Properties predicted by machine learning for known or invented materials

ML-HSE06 hybrid DFT run on (1 1 1)-oriented Ca2SrBr2F4 surface (I4/mmm, no. 139), from the bulk band edges finished: electron affinity = 1.05 eV
ML-r2SCAN meta-GGA run on Lu3Na4Si3O12Br (P-43n, no. 218) finished: elastic constant (C44) = 39.8 GPa